Estimated by a model fitted to DFT

Crystal	Functional	Remark	Result
NiSi (011) (Pnma) with a ThIr5 (10-10) (P6/mmm) overlayer	ML-estimated r2SCAN+rVV10	-	separation work 4.51 J/m2
P42/mnm IrO2(110) on Fm-3m LiF(100)	ML-estimated r2SCAN+rVV10	this method failed a lab check: work of separation	separation work 1.04 J/m2
RuAs2 (101) (Pnnm) with a Ba2BiSbO6 (01-12) (R-3) overlayer	ML-estimated r2SCAN+rVV10	-	separation work 0.94 J/m2
In6WO12 (0001) (R-3) with a TiN (100) (Fm-3m) overlayer	ML-estimated r2SCAN+rVV10	this method failed a lab check: work of separation	separation work 1.68 J/m2
Nb (100) (Im-3m) with a TiSe (10-10) (P63/mmc) overlayer	ML-estimated r2SCAN+rVV10	-	separation work 2.78 J/m2
P63/mmc Zn(10-10) on Pnma Ni2Si(001)	ML-estimated r2SCAN+rVV10	-	separation work 3 J/m2
Ta (100) (Im-3m) with a Pd5B2 (100) (C2/c) overlayer	ML-estimated r2SCAN+rVV10	-	separation work 4.73 J/m2
CdP2 (100) (Pna21) with a ZnGa2Te4 (001) (I-4) overlayer	ML-estimated r2SCAN+rVV10	-	separation work 0.76 J/m2
Sn2S3 (001) (Pnma) with a PtGe2 (010) (Pnnm) overlayer	ML-estimated r2SCAN+rVV10	this method failed a lab check: work of separation	separation work 0.6 J/m2
SrZrO3 (100) (Pm-3m) with an Ag2BaGeS4 (001) (I-42m) overlayer	ML-estimated r2SCAN+rVV10	-	separation work 0.65 J/m2
SnO (001) (P4/nmm) with a LaRhO3 (001) (Pnma) overlayer	ML-estimated r2SCAN+rVV10	-	separation work 1.11 J/m2
LuPd (110) (Pm-3m) with a Bi (01-12) (R-3m) overlayer	ML-estimated r2SCAN+rVV10	-	separation work 1.67 J/m2
Nb5Ge3 (110) (I4/mcm) with a PdTe (0001) (P63/mmc) overlayer	ML-estimated r2SCAN+rVV10	-	separation work 3.29 J/m2
InGaP2 (112) (P-4m2) [zincblende (110)] with a CuInS2 (110) (I-42d) overlayer	ML-estimated r2SCAN+rVV10	-	separation work 1.51 J/m2
Mo2B (101) (I4/mcm) with a Ti (10-10) (P63/mmc) overlayer	ML-estimated r2SCAN+rVV10	-	separation work 5.24 J/m2
HgCdTe2 (001) (P-4m2) [zincblende (100)] with a NbN (100) (Fm-3m) overlayer	ML-estimated r2SCAN+rVV10	this method failed a lab check: work of separation	separation work 0.84 J/m2
AgScO2 (0001) (R-3m) with a TiC (100) (Fm-3m) overlayer	ML-estimated r2SCAN+rVV10	this method failed a lab check: work of separation	separation work 1.85 J/m2
Sr3SiO (100) (Pnma) with a Sr3BiN (110) (Pm-3m) overlayer	ML-estimated r2SCAN+rVV10	-	separation work 1.66 J/m2
Sr-terminated SrSnO3 (010)/Al (001) interface	ML-estimated r2SCAN+rVV10	this method failed a lab check: a work of adhesion's change between two substrates	ideal work of separation (W_sep) 1.43 J/m2
Zn2PN3 (100) (Cmc21) with a TiGa3 (101) (I4/mmm) overlayer	ML-estimated r2SCAN+rVV10	this method failed a lab check: work of separation	separation work 1.69 J/m2
P-3m1 La2O3(01-11) on I4/mmm XeF2(101)	ML-estimated r2SCAN+rVV10	-	separation work 0.54 J/m2
P6/mmm LaCu2(0001) on P63/mmc TaS2(0001)	ML-estimated r2SCAN+rVV10	-	separation work 2.39 J/m2
Fd-3m LaRu2(100) on P4/mmm MnPt(001)	ML-estimated r2SCAN+rVV10	-	separation work 3.93 J/m2
InP (100) (F-43m) with a CrB (010) (Cmcm) overlayer	ML-estimated r2SCAN+rVV10	this method failed a lab check: work of separation	separation work 3.29 J/m2